Approximate values: calculated results with some random noise added.

[approximate hybrid DFT (HSE06)] The energy relative to the main interface site (as an interstitial, in the interior of Si0.75Ge0.25) for Br as an interstitial at the interface of Si on Si0.75Ge0.25(001) (1.66×10¹⁴ per cm²) (remark: the alloy is an ordered stand-in) is 0.00 eV.
Method: approximate DFT (r2SCAN); property: solute-vacancy binding energy (positive if they attract); structure: diffusion of the Ru$_{Ir}$-V$_{Ir}$ complex in fcc Ir (Fm$\bar{3}$m, No. 225); value: about 0.02 eV.
Turning to diffusion of the Se$_{Si}$-V$_{Si}$ complex in 3C-SiC (F$\bar{4}$3m, No. 216, singly positive, unpaired electrons: 1), the approximate DFT (r2SCAN) top of the highest hop in which the guest moves amounts to about 5.9 eV.
The approximate hybrid DFT (HSE06) data give the binding energy (positive if they attract) (Fermi level at the valence band's top) for a pair made of a H interstitial and B substituting for Si in 3C-SiC as about 1.97 eV.
The approximate r²SCAN+rVV10 number for the work of separation of ScAl$_3$(100) (Pm$\bar{3}$m)/LaBi(100) (Fm$\bar{3}$m) is 1.4 J/m².
The approximate r²SCAN+rVV10 with HSE06 band edges prediction for the electron barrier of the CuZn(110)/monolayer Bi$_2$Te$_3$ contact (remark: this method failed a lab check: a barrier's change between two contacts, against spectra) is about -0.74 eV.
System: a pair made of an O-site vacancy and an O-site vacancy in C-type Sc$_2$O$_3$; functional: approximate DFT (r2SCAN); transition level above valence band (+1/0): 3.5 eV.
Approximate DFT (r2SCAN) puts the binding energy (positive if they attract) (S_O(0) + N_i(-3) → S_O–N_i(-3)) for a pair made of a N interstitial and S substituting for O in m-HfO$_2$ (remark: S_O–N_i(-3) may not be converged; S_O–N_i can rearrange into a lower defect; N_i(-3) can rearrange into a lower defect; the host may rearrange around N_i(-3); N_i can rearrange into a lower defect; a level of S_O–N_i may be missing) at about 0.09 eV.
Within the approximate hybrid DFT (HSE06) approximation, the binding energy (positive if they attract) (between neutral defects) for La on Hf's site next to La on Hf's site in HfZrO4 (Pc, an ordered alloy) (remark: the host may rearrange around La_Hf–La_Hf(0); La_Hf–La_Hf can rearrange into a lower defect) takes the value about 0.13 eV.
What does approximate r²SCAN with HSE06 band edges give for the electron barrier of a film of V$_2$AlC on AlSb(001) (remark: this method failed its lab check)? 0.85 eV.
Approximate hybrid DFT (HSE06) binding energy (positive if they attract) (B_Si(0) + C_Si(+1) → B_Si–C_Si(+1)) for a pair made of C substituting for Si and B substituting for Si in alpha-quartz SiO$_2$ (P3$_2$21, No. 154) (remark: the host may rearrange around B_Si–C_Si(+1)): 1.05 eV.
Within the approximate hybrid DFT (HSE06) approximation, the transition level below conduction band (-1/-3) for a pair made of Sn substituting for Si and B substituting for Si in α-quartz SiO$_2$ (P3$_2$21, No. 154) (remark: the host may rearrange around B_Si–Sn_Si(-3); B_Si–Sn_Si(-3) may not be converged) takes the value 0.94 eV.
Using approximate hybrid DFT (HSE06), we find that the metastable transition level below conduction band (+4/+3) for N on O's site in cubic Y2O3 (Ia-3) is 3.8 eV.
Approximate DFT (r2SCAN) | diffusion of the Ge$_{Rh}$-V$_{Rh}$ complex in fcc Rh (Fm$\bar{3}$m, No. 225) | vacancy formation energy | 2.0 eV
The approximate r²SCAN+rVV10 with HSE06 band edges functional places the electron barrier from the lower sheet into the upper for a bilayer with AlOCl on top of MgI$_2$ at 0.9 eV.
